{"formula": "amorphous Y–Si (26 at.% Y and 74 at.% Si)", "xc": "ML-r2SCAN+rVV10", "remark": "a learned potential made the glass", "mean coordination": 8}
{"formula": "amorphous Fe–Si–P (47 at.% Fe, 22 at.% Si and 31 at.% P)", "xc": "ML-r²SCAN", "remark": "a learned potential made the glass", "mean coordination": 9}
{"formula": "amorphous Ni–Zr–N (86 at.% Ni, 10 at.% Zr and 4 at.% N)", "xc": "ML-r²SCAN", "remark": "a learned potential made the glass", "mean coordination": 12}
{"formula": "amorphous Si–As–Sb–Te (22 at.% Si, 34 at.% As, 20 at.% Sb and 24 at.% Te)", "xc": "ML-r2SCAN+rVV10", "remark": "a learned potential made the glass", "mean coordination": 3}
{"formula": "amorphous Co73Hf12Zn8Zr7", "xc": "ML-r²SCAN", "remark": "a learned potential made the glass", "mean coordination": 12}
{"formula": "amorphous Ca77Zr13Co10", "xc": "ML-r²SCAN", "remark": "a learned potential made the glass", "mean coordination": 12}
{"formula": "amorphous Al–Sb–Te–S (16 at.% Al, 4 at.% Sb, 54 at.% Te and 26 at.% S)", "xc": "ML-r2SCAN+rVV10", "remark": "a learned potential made the glass", "mean coordination": 3}
{"formula": "amorphous Ge–Si–Te–S (16 at.% Ge, 48 at.% Si, 12 at.% Te and 24 at.% S)", "xc": "ML-r2SCAN+rVV10", "remark": "a learned potential made the glass", "mean coordination": 3}
{"formula": "amorphous Si₀.₀₃₃C₀.₉₆₇:H (10 at.% H, 2.959 g/cm3)", "xc": "ML-r2SCAN+rVV10", "remark": "a learned potential made the glass; the potential biases the coordination", "mean coordination": 4}
{"formula": "amorphous Ge–Sb–Te (18 at.% Ge, 14 at.% Sb and 68 at.% Te)", "xc": "ML-r2SCAN+rVV10", "remark": "a learned potential made the glass", "mean coordination": 3}
{"formula": "amorphous W–Fe–B (55 at.% W, 39 at.% Fe and 6 at.% B)", "xc": "ML-r²SCAN", "remark": "a learned potential made the glass", "mean coordination": 13}
{"formula": "amorphous Fe–W–Nb–B (74 at.% Fe, 10 at.% W, 7 at.% Nb and 9 at.% B)", "xc": "ML-r²SCAN", "remark": "a learned potential made the glass", "mean coordination": 12}
{"formula": "amorphous Si–Sb–Te (37 at.% Si, 39 at.% Sb and 24 at.% Te)", "xc": "ML-r2SCAN+rVV10", "remark": "a learned potential made the glass", "mean coordination": 3}
{"formula": "amorphous Zr–H (55 at.% Zr and 45 at.% H, 1.991 g/cm3)", "xc": "ML-r2SCAN+rVV10", "remark": "a learned potential made the glass; the potential biases the coordination", "mean coordination": 8}
{"formula": "amorphous Ge–Te–Se–S (17 at.% Ge, 21 at.% Te, 37 at.% Se and 25 at.% S)", "xc": "ML-r2SCAN+rVV10", "remark": "a learned potential made the glass", "mean coordination": 2}
{"formula": "amorphous Ge–Se–S (40 at.% Ge, 45 at.% Se and 15 at.% S)", "xc": "ML-r2SCAN+rVV10", "remark": "a learned potential made the glass", "mean coordination": 3}
{"formula": "amorphous Si₀.₆₉N₀.₃₁:H (42 at.% H, 2.431 g/cm3)", "xc": "ML-r2SCAN+rVV10", "remark": "a learned potential made the glass; the potential biases the coordination", "mean coordination": 4}
{"formula": "amorphous Si–Te–Se–S (15 at.% Si, 30 at.% Te, 46 at.% Se and 9 at.% S)", "xc": "ML-r2SCAN+rVV10", "remark": "a learned potential made the glass", "mean coordination": 2}
{"formula": "amorphous B76N24 at 1.643 g/cm³", "xc": "ML-r2SCAN+rVV10", "remark": "a learned potential made the glass; the potential biases the coordination", "mean coordination": 4}
{"formula": "amorphous Nb–Y–Ta (66 at.% Nb, 20 at.% Y and 14 at.% Ta)", "xc": "ML-r²SCAN", "remark": "a learned potential made the glass", "mean coordination": 13}
{"formula": "amorphous Fe25Co25Si26B24", "xc": "ML-r²SCAN", "remark": "a learned potential made the glass", "mean coordination": 11}
{"formula": "amorphous As40S29Nb25Se6", "xc": "ML-r2SCAN+rVV10", "remark": "a learned potential made the glass", "mean coordination": 4}
{"formula": "amorphous GeTeSe (atomic ratio Ge:Te:Se = 10:30:60)", "xc": "ML-r2SCAN+rVV10", "remark": "a learned potential made the glass", "mean coordination": 2}
{"formula": "amorphous Nb–La–Se (9 at.% Nb, 8 at.% La and 83 at.% Se)", "xc": "ML-r2SCAN+rVV10", "remark": "a learned potential made the glass", "mean coordination": 3}
{"formula": "amorphous Si–Te–Se (19 at.% Si, 64 at.% Te and 17 at.% Se)", "xc": "ML-r2SCAN+rVV10", "remark": "a learned potential made the glass", "mean coordination": 2}
{"formula": "amorphous Ge–As–Se (60 at.% Ge, 9 at.% As and 31 at.% Se)", "xc": "ML-r2SCAN+rVV10", "remark": "a learned potential made the glass", "mean coordination": 3}
{"formula": "amorphous Bi41Sb24S35", "xc": "ML-r2SCAN+rVV10", "remark": "a learned potential made the glass", "mean coordination": 3}
{"formula": "amorphous Co–Zr–B (88 at.% Co, 7 at.% Zr and 5 at.% B)", "xc": "ML-r²SCAN", "remark": "a learned potential made the glass", "mean coordination": 12}
{"formula": "amorphous Ti–H (79 at.% Ti and 21 at.% H, 2.464 g/cm3)", "xc": "ML-r2SCAN+rVV10", "remark": "a learned potential made the glass; the potential biases the coordination", "mean coordination": 9}
{"formula": "amorphous P12Te67Se21", "xc": "ML-r2SCAN+rVV10", "remark": "a learned potential made the glass", "mean coordination": 2}
{"formula": "amorphous Ca–La–Si (48 at.% Ca, 24 at.% La and 28 at.% Si)", "xc": "ML-r²SCAN", "remark": "a learned potential made the glass", "mean coordination": 11}
{"formula": "amorphous In–Se (53 at.% In and 47 at.% Se)", "xc": "ML-r2SCAN+rVV10", "remark": "a learned potential made the glass", "mean coordination": 4}